Neural-network predictions.

[ML-r2SCAN meta-GGA] Ca₄AgAuN₂ (Amm2, orthorhombic): resistivity times mean free path along best axis = 76 ×10⁻¹⁶ Ω m²
[ML-r2SCAN meta-GGA] Ca₁₂Rh₅Sn (Immm, orthorhombic): resistivity times mean free path along worst axis = 52 ×10⁻¹⁶ Ω m²